| Compound | Space group | Theory | Reflectance at 650 nm [%] |
|---|---|---|---|
| PdGa2Cu9 | P4/mmm | ML-r²SCAN | 75.4 |
| YbSi3 | I4/mmm | ML-r²SCAN | 63.6 |
| Y5TaN6 | C2/m | ML-r²SCAN | 18.6 |
| SrGa4Se | F-43m | ML-r²SCAN | 63.8 |
| intermetallic BaCa6Mg5 | Cmmm | ML-r²SCAN | 65.6 |
| Tl | Fm-3m | ML-r²SCAN | 77.2 |
| intermetallic Mg6Ag5In | Immm | ML-r²SCAN | 79.1 |
| TiTaCrRu | P4mm | ML-r²SCAN | 54.1 |
| lanthanum magnesium zinc silicide (La2MgZn4Si3) | P-4m2 | ML-r²SCAN | 53.7 |
| Na2RhZnN | P4/mmm | ML-r²SCAN | 60.1 |
| intermetallic HfMg4Ag5 | Amm2 | ML-r²SCAN | 69.4 |
| intermetallic Fe2Pd2Al | Immm | ML-r²SCAN | 59.1 |
| nickel selenide (NiSe4) | P21/m | ML-r2SCAN+rVV10 | 50.9 |
| intermetallic CaMg6In2 | P4/mmm | ML-r²SCAN | 76.4 |
| intermetallic GaNiAg | P-62m | ML-r²SCAN | 58.2 |
| Cu3Te2Se4 | C2/m | ML-r2SCAN+rVV10 | 52.9 |
| Pt3Au2Ga8 | Cmmm | ML-r²SCAN | 66.7 |
| Sr2ScZn3As4 | P-4m2 | ML-r²SCAN | 30.7 |
| intermetallic Er2Ni2Mn | C2/c | ML-r²SCAN | 57.5 |
| Sr4TeSeI2 | P2/m | ML-r2SCAN+rVV10 | 11.5 |
| Si12Ag3Ge6Ru2Rh3 | R3m | ML-r²SCAN | 47.7 |
| Sc8OSe4S3 | R-3m | ML-r²SCAN | 55.3 |
| LaScPd2In4 | Amm2 | ML-r²SCAN | 55.9 |
| intermetallic Pd2Ag8Au | C2/m | ML-r²SCAN | 70.9 |